Q: What does ML-r2SCAN meta-GGA give for a-SiO2/(Ta,La)O_x/a-HfO2 (Ta:La = 75:25 in the interlayer) (remark: a learned potential made the glass; this method failed a lab check; the HfO2 is largely crystalline)?
A: The threshold shift is -0.26 V.

Q: What does ML-r2SCAN meta-GGA give for a-SiO2/(Cs,La)O_x/a-HfO2 (Cs:La = 75:25 in the interlayer) (remark: a learned potential made the glass; this method failed a lab check; the HfO2 is largely crystalline)?
A: The threshold shift is -1.87 V.

Task: estimate the ML-r2SCAN meta-GGA result for a-SiO2/(Nb,Nd)O_x/a-HfO2 (Nb:Nd = 75:25 in the interlayer) (remark: a learned potential made the glass; this method failed a lab check; the HfO2 is largely crystalline).
Answer: threshold shift -0.24 V

Task: estimate the ML-r2SCAN meta-GGA result for a-SiO2/(Y,Ce)O_x/a-HfO2 (Y:Ce = 75:25 in the interlayer) (remark: a learned potential made the glass; this method failed a lab check; the HfO2 is largely crystalline).
Answer: threshold shift -0.44 V

Task: estimate the ML-r2SCAN meta-GGA result for a-SiO2/(Tb,B)O_x/a-HfO2 (Tb:B = 75:25 in the interlayer) (remark: a learned potential made the glass; this method failed a lab check; the HfO2 is largely crystalline).
Answer: threshold shift -0.33 V

Q: What does ML-r2SCAN meta-GGA give for amorphous SiO2/HfO2 with an oxide layer of 75% Pm and 25% Dy (remark: a learned potential made the glass; this method failed a lab check; the HfO2 is largely crystalline)?
A: The threshold shift is -0.51 V.

Task: estimate the ML-r2SCAN meta-GGA result for a-SiO2/(Li,Sc)O_x/a-HfO2 (Li:Sc = 75:25 in the interlayer) (remark: a learned potential made the glass; this method failed a lab check; the HfO2 is largely crystalline).
Answer: threshold shift -0.72 V

Q: What does ML-r2SCAN meta-GGA give for a-SiO2/(Th,Ra)O_x/a-HfO2 (Th:Ra = 75:25 in the interlayer) (remark: a learned potential made the glass; this method failed a lab check; the HfO2 is largely crystalline)?
A: The threshold shift is -0.65 V.

Task: estimate the ML-r2SCAN meta-GGA result for a-SiO2/(Lu,Nd)O_x/a-HfO2 (Lu:Nd = 75:25 in the interlayer) (remark: a learned potential made the glass; this method failed a lab check; the HfO2 is largely crystalline).
Answer: threshold shift -0.33 V

Q: What does ML-r2SCAN meta-GGA give for a-SiO2/(Y,Zr)O_x/a-HfO2 (Y:Zr = 50:50 in the interlayer) (remark: a learned potential made the glass; this method failed a lab check; the HfO2 is largely crystalline)?
A: The threshold shift is -0.23 V.

Q: What does ML-r2SCAN meta-GGA give for a-SiO2/(Ra,Nd)O_x/a-HfO2 (Ra:Nd = 75:25 in the interlayer) (remark: a learned potential made the glass; this method failed a lab check; the HfO2 is largely crystalline)?
A: The threshold shift is -1.00 V.

Q: What does ML-r2SCAN meta-GGA give for a-SiO2/(Sc,Th)O_x/a-HfO2 (Sc:Th = 50:50 in the interlayer) (remark: a learned potential made the glass; this method failed a lab check; the HfO2 is largely crystalline)?
A: The threshold shift is -0.26 V.